Estimated by a model fitted to DFT

{"compound": "FePt (100) covered by ScRh3 (100)", "method": "surrogate r2SCAN+rVV10", "ideal work of separation [J m⁻²]": 4.96}
{"compound": "DyCl3 (001) covered by Be2C (111)", "method": "surrogate r2SCAN+rVV10", "ideal work of separation [J m⁻²]": 0.28}
{"compound": "Pm-3m YMg(100) on I41md NbP(101)", "method": "surrogate r2SCAN+rVV10", "ideal work of separation [J m⁻²]": 3.52}
{"compound": "HfS3 (001) covered by Ti3AlC (110)", "method": "surrogate r2SCAN+rVV10", "remark": "this method failed a lab check: work of separation", "ideal work of separation [J m⁻²]": 4.02}